* tetragonal Ga$_3$AuO (I4/mcm, tetragonal): ML-r²SCAN C$_{33}$ 173 GPa